Values estimated by a neural network for known or invented materials (not calculations).

Crystal  Symmetry  Functional  Remark  Largest spin moment within a sphere [μB]
Mg5Ni4Al  P4/mmm, no. 123  ML-r2SCAN  -  0.47
NdMn4P2  Cmmm, no. 65  ML-r2SCAN  4f moments left out  3.45
TiCr7Te2Pt12S14  P4/mmm, no. 123  ML-r2SCAN  -  2.90
GaNi9MgS8  F-43m, no. 216  ML-r2SCAN  -  0.62
Gd3Rh2  Ama2  ML-r2SCAN  -  7.12
PtIr2  P-62m, no. 189  ML-r2SCAN  -  0.26
Y3Co3AuSe8  Pa-3, no. 205  ML-r2SCAN+rVV10  -  1.94
Ni12P7  P-6  ML-r2SCAN  -  0.32
Mn6SiIn2  Immm, no. 71  ML-r2SCAN  -  3.77
MnPtCr2O8  Cmmm, no. 65  ML-r2SCAN+U  -  2.37
LiGdNiF6  P4_2nm, no. 102  ML-r2SCAN+U  -  6.80
CaMg3Cu2AgF17  P21/c  ML-r2SCAN  -  0.86
CaCoGe  P4/nmm, no. 129  ML-r2SCAN+rVV10  -  1.01
Cr3Ga2Cu4Ni6  P6_3/mmc, no. 194  ML-r2SCAN  -  2.88
SrMn2Sb2  P-3m1, no. 164  ML-r2SCAN+rVV10  -  4.25
Na3Gd6Zn2F25  R-3m, no. 166  ML-r2SCAN  -  6.94
NaVFe2BrF10  C2/m, no. 12  ML-r2SCAN+U  -  4.01
Ca14Mn2Fe8Se21S3Br8  P4/nmm, no. 129  ML-r2SCAN+U+rVV10  -  4.07
Fe2Br3F  C2/m  ML-r2SCAN+U+rVV10  -  3.53
EuSn  P4/mmm  ML-r2SCAN  -  6.98
Sr6Ir(CN2)2N3  P2_12_12, no. 18  ML-r2SCAN  -  0.64
CrOs2In6  P2/m, no. 10  ML-r2SCAN  -  3.28
NiMoO4  Imma  ML-r2SCAN+U  -  1.71
W8MnAl  P4/m, no. 83  ML-r2SCAN  -  2.93